A fitted model's guesses for known or invented materials

triclinic Zr2Ag6AuSe4S5 (P-1, no. 2) was studied in ML-r²SCAN, where its enthalpy of formation equals -0.60 eV/atom.
tetragonal Mo5GeMg2 (I4/mcm, no. 140) was studied in ML-LDA, where its enthalpy of formation equals 0.05 eV/atom.